Output of a DFT surrogate for materials that may not exist (not first-principles results)

[ML-G0W0 with spin-orbit coupling] In3AlS6 (R3): predicted Eg = 2.21 eV
[ML-HSE] K3AgCr2O8 (P-3m1), Ag on the O site (remark: further charges may be stable): (-1/0) level relative to the valence band maximum = 3.02 eV